Surrogate-model predictions

Q: What does ML-HSE06 give for a C–Fe defect pair (C(O)–Fe(i)) in β-Ga2O3 (C2/m) (remark: shallow levels aren't counted)?
A: The transition level below conduction band (+4/+2) is 2.47 eV.